Predictions of a model fitted to DFT for real and hypothetical materials.

Compound  Space group  System  Method  Remark  Result
ordered Cd0.5Zn0.5O  R-3m  Zn-on-Cd antisite (Zn(Cd)), in the growth limit that most favours this defect  ML-r2SCAN with HSE06 band edges  further charges may be stable  midgap formation energy 0.26 eV
Nb3Fe2Co  Cmmm  -  ML-r²SCAN  -  E_form 0.01 eV atom⁻¹
film of Pd3Sn on Si(110)  -  -  ML-r²SCAN  -  interface energy per unit area -0.09 J m-2
fcc Ag  -  dilute Ir impurity  ML-r²SCAN  -  solution energy relative to the elemental solute 1.64 eV